copper magnesium tin selenide (Cu2MgSnSe4) (I-4), interstitial hydrogen (H_i), growth conditions most conducive to defect formation by ML-r2SCAN with HSE06 band edges (remark: further charges may be stable) → formation energy ΔE_f with the Fermi level at the center of the bandgap 1.4 eV
BaF2(110) (Fm-3m)/TlI(001) (Cmcm) heterojunction, coincidence cell 2 by ML-r2SCAN+rVV10 with HSE06 band edges → ΔE_v (film relative to the substrate) -3.8 eV
NaHgSbSeS3 (C2/c), (111) surface, from the bulk band edges by ML-r2SCAN+rVV10 → ionization potential 5.8 eV
Al3Sc(111)/HfSiO4(101) (zircon type) interface by ML-r2SCAN+rVV10 (remark: this method failed a lab check) → ideal work of separation (W_sep) 1.3 J/m2
copper(II) gallate (CuGa2O4) (Pnma) by ML-r2SCAN+U → enthalpy of formation -1.7 eV/atom
NbLa2NaO6 (P2_1/c) by ML-DFT (r2SCAN) (remark: without LO-TO splitting) → ω_max(Γ) 718 cm⁻¹
Ce3Cl3Sn4 (P-6m2) by ML-DFT (r2SCAN) → unscreened plasma frequency 2.3 eV
a-Ge16Te67Se17 by ML-r2SCAN+rVV10 (remark: a learned potential made the glass) → density 5.3 g cm⁻³
Al(111)/Li3PO4(010) (lithiophosphate type) interface by ML-r2SCAN+rVV10 with HSE06 band edges → n-type SBH 3.5 eV
MgSiO3 (R-3) by ML-DFT (r2SCAN) → average linear thermal expansion coefficient at 300 K 7 ppm/K
amorphous Ni55Te45 oxide by ML-DFT (r2SCAN) (remark: a learned potential made the glass) → ε_s 16
Cs3BAs2 (C2/c), (001) surface plane, from the bulk band edges by ML-hybrid DFT (HSE06) → ionization potential 2.3 eV